Estimates, from a fitted model

# ML-estimated bulk modulus [GPa]; ML-estimated rigidity modulus [GPa]
EuMoO₄: 90 41
Eu2Hf2O7: 180 90
Yb(SeH)₃: 28 14
Ca2NiO2Cu2S2: 77 40
NiSe₃: 59 32
CoCuFeSc: 120 50
As₀.₀₅Fe₆.₉₅Mo₆: 250 100
C2/c Mg₂BN₂Br₀.₇Cl₀.₃: 66 30
CaNbZrTi: 65 24
Y3TaSe2F2O4: 100 48
GaSnVO₆: 180 80
Fm3̄m CeBr: 42 19
V4Sb12Au: 90 46
Mn₂.₄₃Fe₀.₄₇Ca₀.₁₂Al₁.₇₈Ga₀.₂Si₃O₁₂: 180 100
P6₃/mmc KSe: 18 9
Al₆O: 90 47